Estimates from a network trained on simulations.

| Formula | Space group | System | Theory | Remark | Result |
|---|---|---|---|---|---|
| Mg2GeB2O7 | P-421m | (201) surface, from the bulk band edges | ML-HSE06 hybrid DFT | - | VBM depth below vacuum 8.2 eV |
| 1L PbI2/RuO2(110) interface | - | - | ML-r²SCAN+rVV10 with HSE06 band edges | this method failed a lab check | Schottky barrier to the conduction band 1.2 eV |
| amorphous Sc48Al36Y10Pb6 oxynitride with 32% N | - | - | ML-r²SCAN+rVV10 | a learned potential made the glass | density (d) 4.1 g cm⁻³ |
| Cr3 Mo1 Se8 | Pm | - | ML-HSE06 hybrid DFT | - | estimated energy gap 0.0 eV |
| In0.8125Al0.1875As–InP heterointerface on a (001) Zn0.125Cd0.875Se substrate | - | - | ML-HSE06 with spin–orbit coupling | this method failed a lab check | hole barrier from In0.8125Al0.1875As into InP 0.2 eV |
| Ga3 Ru1 | P-6m2 | pair of Ga_Ru and Ru_Ga antisite defects, charge: 0 | ML-r2SCAN meta-GGA | - | formation energy of a close antisite pair 1.9 eV |
| C10 Hf1 Ta1 Zr10 | P3 | - | ML-r2SCAN meta-GGA | - | bulk modulus 209 GPa |
| bilayer VOI2 | - | - | ML-r²SCAN+rVV10 | this method failed a lab check | work of separation W_sep 0.26 J m⁻² |